ordered In0.75Ga0.25Sb in F-43m by ML-HSEsol (remark: without LO-TO splitting) => highest Γ-point phonon frequency 204 cm^-1
C10H6Cl6N2Zn in P-4b2 by ML-r2SCAN+rVV10 (remark: without LO-TO splitting) => highest Γ-point phonon frequency 3290 cm^-1